Estimates, from a fitted model

compound | ML-estimated band gap [eV]
EuZnSnS4: 2.24
Cs2Zn(SeS3)2 [R-3m, No. 166]: 2.34
TlPbBr3 [Cmcm, No. 63]: 2.84
S0.15Cu0.85TaN2: 1.60
Rb0.94Cu0.06CeSe2 [R-3m]: 2.23
CsSn2O5: 3.27
Gd2ZnMo0.92W0.08O6 [P21/c, No. 14]: 1.39
Li4Co3Bi3Sb3Te14: 0.29
Na0.7Cs0.3S2: 2.45
Mg4InAgS6: 2.88
TaCsSe3: 0.74
Sn0.06Ge0.94O: 2.43
RuP4O4: 3.18
Sr2Ti3Sb7HO19: 2.65
BaAl1.9Ga0.1O4 [P6322, No. 182]: 6.30
LiGdTe2: 1.74
CeFeHg2Se4: 1.03
Ho2NaTeSe4Ag3: 1.51
Rb2Sb0.12Bi0.88AgBr6: 2.09
RbGaH4: 5.97
ZrNbN3: 1.55
TbLiAs2H2CO7 [P21/c, No. 14]: 4.83
SmSi7P10: 1.16
Tl2Si(PS3)2: 2.51